Y$_{2}$HfSi$_{2}$(221) (No. 127) by ML-r2SCAN -> S adsorption energy (r2SCAN) -3.85 eV
HfTiZnN (Cmcm), (221) surface by ML-RPBE -> RPBE E$_{ad}$(CO) -1.78 eV
VMo$_{6}$S$_{8}$(1$\bar{1}$1) (No. 1) by ML-BEEF-vdW, on RPBE's structures -> O adsorption energy (BEEF-vdW) -0.35 eV
RbV$_{5}$Ag$_{8}$(20$\bar{1}$) (No. 12) by ML-r2SCAN -> H adsorption energy (r2SCAN) -0.21 eV
Ba$_{3}$Ni$_{7}$N$_{2}$(001) (No. 2) by ML-RPBE -> E$_{ads}$(N) from RPBE 0.29 eV
Zn$_{8}$CoGa$_{3}$O$_{9}$N$_{3}$(010) (No. 1) by an ML model of the study of adsorption in HSE06 (starting from r2SCAN's structures) -> ΔE_H* (HSE06) -0.31 eV
Ir$_{4}$Mo(001) (No. 139) by ML-r2SCAN -> F adsorption energy (r2SCAN) -0.18 eV
GdNi$_{2}$Sn$_{2}$(112) (No. 129) by ML-RPBE -> RPBE E$_{ad}$(OOH) 2.53 eV
La2PdZn (R3m), (11-20) surface by ML-RPBE -> RPBE E$_{ad}$(OH) -2.02 eV
TiCo$_{2}$Si$_{2}$(001) (No. 139) by an ML model of the study of adsorption in HSE06+D4 (starting from r2SCAN+rVV10's structures) -> ΔE_S* (HSE06+D4) -2.55 eV
Ca3NiZn2 (Pnma), (121) surface by an ML model of the study of adsorption in HSE06 (starting from r2SCAN's structures) -> ΔE_O* (HSE06) -2.10 eV
Pd6S (Pnma), (100) surface by an ML model of the study of adsorption in HSE06 (starting from r2SCAN's structures) -> ΔE_C* (HSE06) 1.75 eV
Ni$_{11}$Pt$_{20}$Cu$_{4}$Bi$_{4}$Zn$_{3}$(001) (No. 12) by ML-r2SCAN -> O adsorption energy (r2SCAN) 2.18 eV
Mn$_{5}$Te$_{4}$(121) (No. 87) by ML-r2SCAN -> Cl adsorption energy (r2SCAN) -0.91 eV
Gd$_{2}$Pd$_{7}$(10$\bar{1}$4) (No. 166) by an ML model of the study of adsorption in HSE06+D4 (starting from r2SCAN's structures) -> CO adsorption energy (HSE06+D4) -2.19 eV
Ba$_{3}$Sb$_{2}$O$_{8}$(0001) (No. 166) by an ML model of the study of adsorption in HSE06+D4 (starting from r2SCAN's structures) -> ΔE_O* (HSE06+D4) 3.49 eV
K$_{2}$Ag(12$\bar{3}$2) (No. 167) by ML-RPBE -> E$_{ads}$(N) from RPBE 1.17 eV
PbGaTe$_{2}$(10$\bar{1}$7) (No. 166) by an ML model of the study of adsorption in HSE06+D4 (starting from r2SCAN's structures) -> ΔE_S* (HSE06+D4) 0.03 eV
LiSr$_{5}$GdMg$_{5}$O$_{12}$(20$\bar{1}$) (No. 11) by an ML model of the study of adsorption in HSE06 (starting from r2SCAN's structures) -> CO adsorption energy (HSE06) -0.67 eV
VGaCo14 (I4/mmm), (111) surface by ML-r2SCAN -> C adsorption energy (r2SCAN) 1.48 eV
MgTi$_{4}$C$_{2}$N$_{3}$(10$\bar{1}$4) (No. 166) by an ML model of the study of adsorption in HSE06+D4 (starting from r2SCAN's structures) -> ΔE_H* (HSE06+D4) -0.65 eV
Nb$_{4}$ZnGe(210) (No. 124) by ML-RPBE -> E$_{ads}$(O) from RPBE -2.34 eV
TiTa$_{3}$C$_{4}$(111) (No. 65) by ML-r2SCAN -> ΔE_CO* (r2SCAN) -1.05 eV
CeSm3Zn3Pd4Pb (Pnma), (210) surface by an ML model of the study of adsorption in HSE06 (starting from r2SCAN+rVV10's structures) -> ΔE_O* (HSE06) -2.03 eV